Estimated by a model fitted to DFT

{"formula": "monoclinic HfO2", "sg": "P21/c", "case": "tungsten in place of one hafnium atom beside a Nb_Hf substitution", "xc": "ML-predicted HSE06", "reaction energy gain for Nb_Hf(0) + W_Hf(0) → Nb_Hf–W_Hf(0) [eV]": 0.05}
{"formula": "cubic Y2O3", "sg": "Ia-3", "case": "Zn substituting for Y in the first coordination shell of the C_Y substitutional defect", "xc": "ML-predicted HSE06", "binding energy for all-neutral constituents [eV]": 4.54}
{"formula": "ZnTe", "sg": "F-43m", "case": "vacancy-mediated As diffusion, zinc-blende, on Te's site, paired with a vacancy of Te, charge +3", "xc": "ML-estimated r2SCAN", "migration energy [eV]": 1.31}
{"formula": "monoclinic ZrO2", "case": "nearest-neighbour pair of Si occupying one Zr site and W on the Zr sublattice", "xc": "ML-HSE06", "remark": "shallow levels aren't counted", "position of the -1/-2 level above the VBM [eV]": 4.81}